## RbPdAsS4 in I-4
ML-r2SCAN+rVV10 results
E$_{form}$: -0.5 eV per atom